Machine-learning estimates, not calculations

Crystal & Space group & Case & Functional & Remark & Result \\
\hline
4H-SiC & - & Mg at a Si site paired with a Li_i interstitial & estimated HSE06 & shallow levels aren't counted & energy of the 0/-1 transition above the valence band top 0.68 eV \\
In2O3 & - & +2 state of interstitially diffusing Sn, bixbyite & ML-r2SCAN & - & hopping barrier for long-range diffusion 1.38 eV \\
HfO2 & Pca21 & nearest-neighbour pair of an extra Li atom between lattice sites and Cd at a site normally held by Hf & ML-predicted HSE06 & shallow levels aren't counted & energy of the 0/-1 transition above the valence band top 0.92 eV \\
ZrO2 & - & interstitial Sb atoms [+3], monoclinic & ML-HSE06 & - & activation energy for migration 2.38 eV \\
α-Al2O3 & - & Fe_i-H_i complex & surrogate HSE06 & shallow levels aren't counted & transition level for +2/+1 relative to the VBM 3.74 eV \\
wurtzite GaN & P63mc & interstitial Ni atom with an extra H atom between lattice sites as its nearest neighbour & ML-estimated HSE06 & - & binding energy of the +2 complex -0.34 eV \\
alpha-quartz SiO2 & - & complex of Te substituting for O and Al occupying one Si site at nearest-neighbour separation & ML-predicted HSE06 & - & binding energy at E_F = the conduction band's bottom 0.04 eV \\
silicon & - & I_Si-V_Si pair & ML-HSE06 & shallow levels aren't counted & +2/+1 level relative to the VBM 0.18 eV \\
ZB GaAs & - & single Cu interstitial and the O-on-As substitution side by side & ML-estimated HSE06 & shallow levels aren't counted & E(+2/0) − E_VBM 0.43 eV \\
rutile GeO2 & - & complex of the Cu-on-Ge substitution and the S_O substitutional defect at nearest-neighbour separation & ML-estimated HSE06 & - & binding energy of the +5 complex 4.59 eV \\
hafnon, HfSiO4 & - & one P atom in place of a host Si atom immediately neighbouring a single K atom replacing Hf & estimated HSE06 & shallow levels aren't counted & -2/-4 thermodynamic level below the CBM 0.78 eV \\
w-AlN & - & extra Be atom between lattice sites as a nearest neighbour of the C-on-N substitution & ML-predicted HSE06 & - & fixed-charge binding energy for C_N(-1) + Be_i(0) → C_N–Be_i(-1) 0.35 eV \\
bulk 2H-WS2 & - & interstitial K paired with Mo on the W sublattice at nearest-neighbour distance & surrogate HSE06 & - & binding energy (positive if they attract) (Fermi level at the conduction band's bottom) -0.07 eV \\